formula  symmetry  theory  B [GPa]
Sc2Al3Si2  C2/m  ML-r²SCAN  101
Ho$_3$Ni$_2$Al$_3$  #63  ML-r²SCAN  84
potassium orthostannate  #2  ML-r²SCAN  37
YPt$_3$Si  #107  ML-r²SCAN  176
BaRaAg2Se2F2  P4mm  ML-r²SCAN  50
Zr$_2$Nb$_2$Ni  #139  ML-r²SCAN  140
chromyl fluoride  #63  ML-r2SCAN+rVV10  21
Sc$_4$MoMg$_3$  #139  ML-r²SCAN  62
Ti$_4$NiSnC$_2$  #187  ML-r²SCAN  161
cobalt iodide  #72  ML-r2SCAN+rVV10  11
Sc$_3$Ni$_4$  #148  ML-r²SCAN  122
K$_2$NaFe$_3$F$_{18}$  #121  ML-r2SCAN+U  20
Ga$_3$CoSn$_4$Bi$_6$Pt$_{18}$  #174  ML-r²SCAN  139
MnSnTe$_4$  #10  ML-r2SCAN+rVV10  29
RbCo$_2$Sb$_2$  #139  ML-r²SCAN  33
Y$_2$FeCoIr$_2$Al$_2$  #115  ML-r²SCAN  129